Estimates, from a fitted model

# ML-estimated heat of formation [eV atom⁻¹]; ML-estimated temperature of fusion [K]; ML-estimated Debye temperature [K]
PrAgF4 is -3.3 1129 280
ScNa3HBr7 is -1.7 621 160
PtSe is -0.32 1503 190
K2CoS2O8 is -1.9 1006 380
MgSeO4 is -1.7 1164 480
CrSr$_{2}$O$_{5}$ is -2.7 1456 350
Fe(AsS2)2 is -0.31 819 250
SrTeS₃ is -1.0 935 230
Ba$_{6}$W$_{2}$ON$_{6}$ is -1.2 1572 210
PbPd is -0.36 965 170
AlTe is -0.52 1198 200
CuSiI$_{2}$Cl$_{4}$ is -0.9 395 140
GeI$_{20}$Pd$_{3}$Sr$_{6}$ is -1.2 755 120
Ag$_{3}$Na(MoO$_{4}$)$_{2}$ is -1.5 970 240
Ca4CdSeS2O11 is -2.4 1374 380
LaNi6 is -0.23 1595 360
PtI$_{2}$ is -0.16 798 120
GdHfInO5 is -3.2 2234 410
Hf$_{2}$Mn is -0.15 1684 240
BaBr4Te is -1.4 768 130
Ga$_{3}$RhO$_{6}$ is -1.9 1789 540
C3N2 is 0.41 573 450
Al3Os is -0.48 1753 440
Nd$_{2}$Cr$_{2}$Cu$_{4}$O$_{13}$ is -1.9 1366 340